ML-r²SCAN+rVV10 gives Tl3Er2PuTe6 (C2/m) a cohesive energy of 4.05 eV/atom.
ML-r2SCAN predicts that Ga2MgPtSc (P4/nmm) has a daylight through a 10 nm film of 24.9 %.